Values estimated by a neural network for real and hypothetical materials:

With ML-r2SCAN, we obtain for the olivine-type Ca₂GeO₄(100) surface (from the bulk band edges) an ionization energy of 4.82 eV.

With ML-r2SCAN+rVV10 with HSE06 band edges, we obtain for Zn-site Tm (Tm_Zn) in Ag₂ZnSiTeSe₃ [Cm, No. 8] (Δμ at the growth limit of lowest defect ΔH_f) (remark: further charges may be stable) a formation energy ΔE_f with the Fermi level at the center of the bandgap of 1.59 eV.

With ML-r2SCAN, we obtain for the CaSn₃/AlGaAs₂(110) interface a specific interface energy γ_i of 0.15 J/m^2.

With ML-r2SCAN+rVV10, we obtain for amorphous Al₀.₅₇Mg₀.₃Si₀.₁₃O₁.₄₂ (remark: a learned potential made the glass) an E_form of -3.12 eV per atom.

With ML-r2SCAN+rVV10, we obtain for amorphous Bi₀.₄₇B₀.₃₄Hf₀.₁₉O₁.₅₉ (remark: a learned potential made the glass) a Young's modulus E of 59 GPa.

Calculations on Ho₂P₅ [Pnma, No. 62] with ML-r2SCAN (remark: 4f levels left out) yield a predicted energy band gap of 0.00 eV.

With ML-r2SCAN, we obtain for the Ba₄Bi₃(01-18) surface [R-3m, No. 166] a work function φ of 3.16 eV.

Calculations on amorphous Se₀.₃₇Si₀.₃₄Sb₀.₁₅Te₀.₁₄ with ML-r2SCAN+rVV10 (remark: a learned potential made the glass) yield an E_form of -0.16 eV per atom.